AuBS$_2$ (Cc), boron monovacancy ($\mathrm{V_{B}}$), growth conditions most conducive to defect formation by ML-r2SCAN+rVV10 with HSE06 band edges (remark: further charges may be stable) -> formation energy with Fermi level at valence band top (charge 0) 2.00 eV
Ru$_3$CrHf$_4$ (P4/mmm) by ML-DFT-r2SCAN -> interband ε2 (1 eV) 25.2
BaCo2(GeO4)2 (P-3) by ML-r2SCAN+U -> magnon bandwidth 8.3 meV
ZnRh2Se4 (Fd-3m), interstitial H by ML-DD-RSH-CAM (remark: further charges may be stable) -> transition level below conduction band (+1/0) 0.36 eV
La2BiGe (Pnma) by ML-DFT-r2SCAN -> volume 32.0 Å³/atom
Mo$_4$Bi$_2$LiKO$_{16}$ (C2/c) by ML-DFT-r2SCAN -> r2SCAN gap without the coupling 3.16 eV
Pt$_2$La$_3$ (C2/m) by ML-DFT-r2SCAN -> density 9.2 g/cm³
ZrS$_2$O$_6$ (P2$_1$/c), evaluated at temperature T = 300 K by ML-r2SCAN+U -> median lifetime (heat carriers) 1.00 ps
Al$_2$MgTe$_4$ (P-42m), evaluated at temperature T = 300 K by ML-r2SCAN+rVV10 -> lattice thermal conductivity 7.2 W/(m K)
N10H22O4SeSn2 (P-1) by ML-r2SCAN+rVV10 -> estimated least direct gap with spin-orbit coupling 3.37 eV
InCoIr$_2$N (R3m) by ML-DFT-r2SCAN -> reflectance (450 nm) 48.1 %
BaAg2Al4 (I4mm) by ML-DFT-r2SCAN -> lowest plasma frequency 3.78 eV
IrPtBr$_7$ (P-1) by ML-r2SCAN+rVV10 shifted to the HSE06 gap -> efficiency of an ideal solar cell 0.5 μm thick by direct absorption 23.7 %
PdAu$_2$Se (P4/mmm) by ML-DFT-r2SCAN -> plasmonic quality −ε1/ε2 at 633 nm 0.05
SnRuLa$_2$O$_6$ (C2/m) by ML-r2SCAN+U -> distance to the next conduction band of its spin 0.27 eV
HfCaN$_2$ (Fd-3m) by ML-DFT-r2SCAN -> highest longitudinal phonon frequency at gamma 632 cm-1